crystal & symmetry & case & functional & result \\
\hline
GaAuCu₂Se₄ & I4̄2m, No. 121 & (100) surface & ML-r2SCAN & OH adsorption energy using the regularized-restored SCAN (r²SCAN) functional 0.5 eV \\
Be₃Rh₁₃Si₂ & P6̄m2, No. 187 & (202̄1) surface & ML-RPBE & adsorption energy of atomic hydrogen at the GGA-RPBE level -0.5 eV \\
PdAsTe₄ & P2/m, No. 10 & (001) surface & an ML model of the study of adsorption in HSE06+D4 (starting from r²SCAN's structures) & HSE06+D4 adsorption energy of hydrogen 0.3 eV \\
Tm₇Si₅Ni₁₀P₁₅ & P4/nmm, No. 129 & (102) surface & an ML model of the study of adsorption in HSE06 (starting from r²SCAN's structures) & energy of adsorption of CO from the Heyd–Scuseria–Ernzerhof (HSE06) functional -1.3 eV \\